A fitted model's guesses for materials that may not exist (not first-principles results):

ML-r2SCAN gives Fr3PbCd2F9 (space group P-3m1) a formation energy per atom of -2.70 eV/atom.
ML-r2SCAN predicts that La4CoPt3 (space group Pmm2) has a predicted band gap of 0.00 eV.
ML-r2SCAN gives Sr2TbNbO6 (space group P21/c) a bulk modulus of 148 GPa.
ML-r2SCAN+rVV10, without spin-orbit coupling, averaged at 300 K, over all directions predicts that SnZrSi2Se6 (space group P312, no. 149) has an average hole effective mass of 0.80 m_e.